Estimates for ideal, clean interfaces

{"compound": "Zr2Se(100) (Pnnm)/TmTl(110) (Pm-3m)", "method": "ML-estimated r2SCAN+rVV10", "separation work [J/m2]": 1.8}
{"compound": "TaIr3(110) (Pm-3m)/Ba3P2O8(0001) (R-3m)", "method": "ML-estimated r2SCAN+rVV10", "remark": "this method failed a lab check: work of separation", "separation work [J/m2]": 0.89}
{"compound": "Pm-3m YAg(110) on I4/mmm TiAl3(101)", "method": "ML-estimated r2SCAN+rVV10", "separation work [J/m2]": 2.73}
{"compound": "Ba2ZnAs2(010) (Ibam)/Sr3SiO5(101) (P4/ncc)", "method": "ML-estimated r2SCAN+rVV10", "separation work [J/m2]": 0.84}
{"compound": "TbZn(100) (Pm-3m)/Cs2GeF6(110) (Fm-3m)", "method": "ML-estimated r2SCAN+rVV10", "remark": "this method failed a lab check: work of separation", "separation work [J/m2]": 1.67}
{"compound": "ScVO4(100) (I4_1/amd)/Sm2O2Te(101) (I4/mmm)", "method": "ML-estimated r2SCAN+rVV10", "separation work [J/m2]": 1.02}
{"compound": "Sb2Te(0001) (P-3m1)/SrTl(111) (Pm-3m)", "method": "ML-estimated r2SCAN+rVV10", "separation work [J/m2]": 0.97}
{"compound": "Fm-3m LuS(100) on P6/mmm LaCu2(0001)", "method": "ML-estimated r2SCAN+rVV10", "separation work [J/m2]": 1.85}
{"compound": "Sr2Nb2O7(010) (Cmc2_1)/InSb(110) (F-43m)", "method": "ML-estimated r2SCAN+rVV10", "separation work [J/m2]": 0.26}
{"compound": "AuZn(110) (Pm-3m)/SrNbO3(100) (Pnma)", "method": "ML-estimated r2SCAN+rVV10", "separation work [J/m2]": 1.96}
{"compound": "YGa2(0001) (P6/mmm)/Co2MnSn(100) (Fm-3m)", "method": "ML-estimated r2SCAN+rVV10", "separation work [J/m2]": 3.68}
{"compound": "La2O3(01-11) (P-3m1)/RbLuS2(0001) (R-3m)", "method": "ML-estimated r2SCAN+rVV10", "separation work [J/m2]": 0.24}
{"compound": "CuGaO2(01-12) (R-3m)/MgO(100) (Fm-3m)", "method": "ML-estimated r2SCAN+rVV10", "separation work [J/m2]": 1.51}
{"compound": "Pm-3n W(100) on Pm-3m LaPb3(100)", "method": "ML-estimated r2SCAN+rVV10", "separation work [J/m2]": 3.09}
{"compound": "Fd-3m SrPd2(110) on Cmcm ZrGe2(010)", "method": "ML-estimated r2SCAN+rVV10", "separation work [J/m2]": 2.73}
{"compound": "Cc Cu2SiSe3(010) on Cc Ga2Se3(010)", "method": "ML-estimated r2SCAN+rVV10", "separation work [J/m2]": 1.07}
{"compound": "PtCoO2(0001) (R-3m)/Y2C(10-14) (R-3m)", "method": "ML-estimated r2SCAN+rVV10", "separation work [J/m2]": 4.85}
{"compound": "WS2(0001) (P6_3/mmc)/SrH2(011) (Pnma)", "method": "ML-estimated r2SCAN+rVV10", "separation work [J/m2]": 0.41}
{"compound": "Co2FeAl(110) (Fm-3m)/LaPd3(110) (Pm-3m)", "method": "ML-estimated r2SCAN+rVV10", "separation work [J/m2]": 3.7}
{"compound": "Zr-terminated CaZrO3(010) with a Sc(0001) overlayer", "method": "ML-estimated r2SCAN+rVV10", "remark": "this method failed a lab check: a work of adhesion's change between two substrates", "ideal work of separation (W_sep) [J/m2]": 2.01}
{"compound": "NbPd3(001) (I4/mmm)/Mg2NF(001) (I4_1/amd)", "method": "ML-estimated r2SCAN+rVV10", "remark": "this method failed a lab check: work of separation", "separation work [J/m2]": 2.05}
{"compound": "P-6m2 WC(10-10) on P6/mmm SrAg5(0001)", "method": "ML-estimated r2SCAN+rVV10", "separation work [J/m2]": 2.64}
{"compound": "NbN(100) (Fm-3m)/HfSiS(001) (P4/nmm)", "method": "ML-estimated r2SCAN+rVV10", "separation work [J/m2]": 1.1}
{"compound": "Nb4O5(101) (P4_2/nmc)/SrPd5(10-10) (P6/mmm)", "method": "ML-estimated r2SCAN+rVV10", "separation work [J/m2]": 2.75}